| compound | space group | system | theory | result |
|---|---|---|---|---|
| Tl6KO3NH2Cl2 | P-1, triclinic | (01-1) face, from the bulk band edges | ML-r²SCAN+rVV10 | ionization energy 4.8 eV |
| RbCO2N4 | C2/c, monoclinic | (110) face | ML-r²SCAN | surface formation energy 0.1 J/m^2 |